Formula  Space group  Case  Theory  Remark  Result
Ga$_4$C$_3$  No. 166  -  ML-r2SCAN, without spin-orbit coupling, over all directions  -  electron band mass 0.24 m_e
amorphous Si18Ga8Te74  -  -  ML-HSE06  a learned potential made the glass  predicted band gap excluding tail states 1.5 eV
HfV$_2$H$_4$  No. 88  -  ML-r²SCAN  -  formation energy from the elements -0.4 eV/atom
glassy Si$_{0.75}$Ta$_{0.19}$Al$_{0.06}$O$_{2.065}$  -  -  ML-HSE06  a learned potential made the glass  predicted E$_g$ including tail states 5.2 eV
interface between Hf$_3$Ca and SiO$_2$  -  -  ML-r²SCAN  a learned potential made the glass; this method failed a lab check  effective gate work function φ$_m$,eff 3.0 eV
Ba$_3$In$_2$(PO$_4$)$_4$  No. 14  -  ML-r²SCAN  -  static dielectric constant ε$_0$ 9
Ta4MoS8  P63/mmc  (0001) surface  ML-r²SCAN  -  surface energy per unit area 0.8 J/m2
CeZr$_2$O$_6$  No. 15  -  ML-r²SCAN  without LO-TO splitting  highest phonon wavenumber at q = 0 (without LO–TO splitting) 697 1/cm
tetragonal BaWO$_4$(001)/monoclinic Pb$_2$O$_3$(100) junction  -  -  ML-r2SCAN+rVV10 with HSE06 band edges  -  valence band step from the substrate to the film -1.7 eV
Sr$_2$CaSi$_2$  No. 160  -  ML-r²SCAN  -  predicted VBM–CBM gap 0.0 eV
Ag$_{16}$Ge$_7$IrO$_{24}$  No. 1  (110) slab  ML-r²SCAN  -  surface energy per unit area 0.7 J/m2
monolayer Bi$_2$Te$_3$ supported on Sb(01-12)  -  -  ML-r2SCAN+rVV10  -  unrelaxed work of separation W$_{sep}$ 0.3 J/m2
C$_{12}$H$_{13}$N$_3$O  No. 2  (010) slab, from the bulk band edges  ML-r²SCAN  -  IP 5.2 eV
C6H4Ag2N2O5  P21/c  -  ML-DD-RSH-CAM with spin-orbit coupling  -  predicted VBM–CBM gap 4.5 eV
NaMg15NbZn6O24  Cm  (001) surface  ML-r²SCAN  -  surface energy per unit area 1.0 J/m2
TiRhIrIn  No. 119  (001) slab  ML-r²SCAN  -  surface energy per unit area 2.2 J/m2
BiInS2  R3m  -  ML-r2SCAN+rVV10  -  shear elastic modulus 14 GPa
Sr2GaSbO6  R-3  Sb on Ga's site  ML-HSE06  further charges may be stable  acceptor ionization energy (0/-) 3.8 eV
ZnVO4  P-1  -  ML-r²SCAN  -  formation energy from the elements -2.0 eV/atom
CuAlOSe  No. 14  fluorine interstitial ($\mathrm{F_{i}}$)  an ML model of the study of a defect (r2SCAN, against HSE06's band edges)  further charges may be stable  formation energy of the defect with the Fermi level at mid-gap, under growth conditions that favour it 0.9 eV
Fe$_{16}$O$_{19}$  No. 167  -  ML-r2SCAN+U  -  predicted VBM–CBM gap 0.7 eV
In$_{0.0625}$Ga$_{0.9375}$As$_{0.75}$P$_{0.25}$/Al$_{0.375}$Ga$_{0.625}$As$_{0.25}$P$_{0.75}$ heterojunction, coherently strained to (001)-oriented GaAs  -  -  ML-HSE06 + spin-orbit coupling  this method failed a lab check  conduction band step from the first layer to the second layer 0.0 eV
Bi2SiS5  P-1  (010) surface, from the bulk band edges  ML-HSE06  -  IP 6.5 eV
Hf$_4$CuSi$_4$/AlN(10-10) interface  -  -  ML-r2SCAN with HSE06 band edges  this method failed a lab check  Schottky barrier Φ$_n$ 2.4 eV
monolayer GaS supported on Os(10-10)  -  -  ML-r2SCAN+rVV10  -  unrelaxed work of separation W$_{sep}$ 1.3 J/m2
Ag$_2$ZnSiTe$_4$  No. 82  -  ML-r2SCAN+rVV10  -  electron band mass 0.14 m_e
MgLa/InAs(100) interface  -  -  ML-r2SCAN with HSE06 band edges  this method failed a lab check  Schottky barrier Φ$_n$ -0.7 eV
cubic NaCl(100) with a trigonal La$_2$O$_2$S(0001) overlayer  -  -  ML-r2SCAN+rVV10  this method failed a lab check  work per unit area to separate the interface into two free surfaces 0.5 J/m2
glassy Si$_{0.61}$B$_{0.23}$P$_{0.16}$O$_{1.965}$  -  -  ML-r2SCAN+rVV10  a learned potential made the glass  Young's modulus 52 GPa
Ni$_{12}$CuZn$_3$  No. 123  -  ML-r²SCAN  -  formation energy from the elements -0.1 eV/atom
interface between CoRu and ZrO$_2$  -  -  ML-r²SCAN  a learned potential made the glass; this method failed a lab check  effective gate work function φ$_m$,eff 4.5 eV
AgOsO3  F-43m  neutral O vacancy, O-rich  ML-PBEsol  -  E$_{form}$ 3.1 eV